# Surrogate-model predictions for known or invented materials

At the ML-HSE level, Sb$_{2}$TeSe$_{2}$ (No. 12) shows a predicted E$_{g}$ of 0.84 eV.

At the ML-r²SCAN+rVV10 level, Co(0001) on an AlPO$_{4}$(10$\bar{1}$2) (berlinite structure) substrate (remark: this method failed a lab check) shows an ideal work of separation of 0.79 J/m2.

At the ML-r²SCAN with HSE06 band edges level, a Pb$_{\mathrm{Bi}}$ center in LuBi$_{3}$O$_{6}$ (No. 148) (in the growth that favours it most) (remark: further charges may be stable) shows an energy of defect formation with the Fermi level at the gap centre of -0.13 eV.

According to ML-r²SCAN+rVV10, BaCa$_{2}$Sn$_{3}$As$_{8}$ (No. 36) (at 300 K) has an isotope-pure lattice thermal conductivity (LTC) of 1.11 W/m·K.

According to ML-r²SCAN, the ScH$_{2}$/ZnO(000$\bar{1}$) interface has an interfacial energy of -5.21 J/m2.

According to ML-r²SCAN+rVV10, C$_{5}$H$_{9}$CuNO$_{5}$ (No. 2) has a ΔH$_{f}$ of -0.59 eV/atom.

According to ML-rev-vdW-DF2, the (010) surface of CH4Mo5As10·2NH3 (Pm) has a surface energy γ of 0.63 J/m2.

At the ML-r²SCAN level, Sc$_{2}$PdPt (No. 123) shows a modulus of rigidity of 43.4 GPa.

According to ML-r²SCAN+rVV10, Ni$_{4}$OCl$_{6}$ (No. 186) has a m$_{e}$* of 11.4 mₑ.

According to ML-r²SCAN, Hf$_{8}$Cu$_{9}$Ni$_{11}$Pt$_{12}$(111) (No. 47) has a surface energy γ of 2.24 J/m2.

According to ML-r²SCAN, CuZr$_{2}$Se$_{4}$(110) (No. 227) has a surface energy γ of 0.67 J/m2.

At the ML-r²SCAN level, Mg$_{2}$RhPdGa$_{2}$(100) (No. 115) shows a surface energy γ of 1.19 J/m2.